A fitted model's guesses for known or invented materials (not calculations)

Sb(0001) on top of Y2SiO5(−111) by ML-r2SCAN+rVV10 (remark: this method failed a lab check) -> ideal work of separation 0.42 J/m^2
In(101) on TiAl-ended Ti3AlC(111) (antiperovskite structure) by ML-r2SCAN+rVV10 (remark: this method failed a lab check) -> ideal work of separation 2.60 J/m^2